amorphous Sb0.8Sn0.2O2.4 on InP by ML-r²SCAN with hybrid band edges (remark: a learned potential made the glass; this method failed a lab check) => conduction band discontinuity ΔE$_{c}$ (positive if higher in the insulator) -0.20 eV
a-Ba$_{0.6}$Ta$_{0.4}$O$_{1.6}$ deposited on 1L-MoTe$_{2}$ by ML-r²SCAN with hybrid band edges (remark: a learned potential made the glass; this method failed a lab check) => conduction band discontinuity ΔE$_{c}$ (positive if higher in the insulator) 2.91 eV
a-MgO$_{0.61}$N$_{0.26}$ deposited on 1L-WS$_{2}$ by ML-r²SCAN with hybrid band edges (remark: a learned potential made the glass; this method failed a lab check) => conduction band discontinuity ΔE$_{c}$ (positive if higher in the insulator) 1.66 eV
a-Ti$_{0.6}$Be$_{0.4}$O$_{1.6}$ deposited on Si by ML-r²SCAN with hybrid band edges (remark: a learned potential made the glass; this method failed a lab check) => conduction band discontinuity ΔE$_{c}$ (positive if higher in the insulator) 0.30 eV
a-Tb$_{0.6}$Ca$_{0.4}$O$_{1.3}$ deposited on GaN by ML-r²SCAN with hybrid band edges (remark: a learned potential made the glass; this method failed a lab check; 4f levels left out) => conduction band discontinuity ΔE$_{c}$ (positive if higher in the insulator) 1.25 eV
amorphous AlDyO3 on SiGe3 by ML-r²SCAN with hybrid band edges (remark: a learned potential made the glass; this method failed a lab check; 4f levels left out) => conduction band discontinuity ΔE$_{c}$ (positive if higher in the insulator) 2.52 eV
amorphous Al0.5Si0.5N1.17 on Ge by ML-r²SCAN with hybrid band edges (remark: a learned potential made the glass; this method failed a lab check) => conduction band discontinuity ΔE$_{c}$ (positive if higher in the insulator) 2.13 eV
a-ErAsO$_{4}$ deposited on GaN by ML-r²SCAN with hybrid band edges (remark: a learned potential made the glass; this method failed a lab check; 4f levels left out) => conduction band discontinuity ΔE$_{c}$ (positive if higher in the insulator) 1.66 eV
a-Sm$_{0.6}$Ti$_{0.4}$O$_{1.03}$N$_{0.44}$ deposited on GaN by ML-r²SCAN with hybrid band edges (remark: a learned potential made the glass; this method failed a lab check; 4f levels left out) => conduction band discontinuity ΔE$_{c}$ (positive if higher in the insulator) 0.84 eV
a-Ta$_{0.6}$Ti$_{0.4}$O$_{2.3}$ deposited on 1L-WS$_{2}$ by ML-r²SCAN with hybrid band edges (remark: a learned potential made the glass; this method failed a lab check) => conduction band discontinuity ΔE$_{c}$ (positive if higher in the insulator) 0.39 eV
a-P$_{2}$Zr$_{2}$O$_{9}$ deposited on SiGe$_{3}$ by ML-r²SCAN with hybrid band edges (remark: a learned potential made the glass; this method failed a lab check) => conduction band discontinuity ΔE$_{c}$ (positive if higher in the insulator) 2.79 eV
amorphous Si0.8B0.2O1.9 on monolayer WSe2 by ML-r²SCAN with hybrid band edges (remark: a learned potential made the glass; this method failed a lab check) => conduction band discontinuity ΔE$_{c}$ (positive if higher in the insulator) 2.55 eV